# ML estimates for known or invented materials

When Mg₅ZrRh₆ (No. 65) is calculated with ML-r2SCAN, the compression modulus is 135 GPa.
When HfScCu5Pt5 (P-1) is calculated with ML-r2SCAN, the compression modulus is 189 GPa.